| crystal | symmetry | method | reflectance (550 nm) [%] |
|---|---|---|---|
| VNi15Sb4 | #123 | ML-r²SCAN | 61 |
| MgRh2B2 | #70 | ML-r²SCAN | 47 |